Estimated by a model fitted to DFT

Si, F_Si-In_Si complex / surrogate hybrid DFT (HSE06) / binding energy of the complex (> 0 is attractive) for (F_Si–In_Si)^{+1} from F_Si^{+2} + In_Si^{-1}: 2.23 eV